Task: estimate the ML-r²SCAN + SOC result for Ga4NSbCl12 (P4/mmm).
Answer: spin-splitting parameter α of the conduction band 0.000 eV Å

Q: What does ML-r2SCAN give for Pd5AgGe2 (Immm)?
A: The interband part of Im ε(ω) at a photon energy of 5 eV is 6.1.

Q: What does ML-r²SCAN+rVV10 give for Zr(HPO4)F2 (100) (Pma2)?
A: The predicted E_gap at the surface is 4.9 eV.

Task: estimate the ML-HSE06 result for Au4Pt3Al5O16 (P2).
Answer: crystallographic density D_x 9 g cm⁻³

Task: estimate the ML-r2SCAN result for LaSc2Ga4 (Immm).
Answer: ⟨ε_2^inter⟩ (800–2500 nm) 26

Task: estimate the ML-r2SCAN result for CaLa2Ir9 (R-3m).
Answer: light transmittance τ_v of a 10 nm layer 16 %

Q: What does ML-r2SCAN give for Gd2ScZn11 (P-62m)?
A: The average elastic wave velocity v_m is 2.4 km s⁻¹.

Q: What does ML-r2SCAN give for Dy3CuGeSe7 (P63)?
A: The Poisson's coefficient ν is 0.29.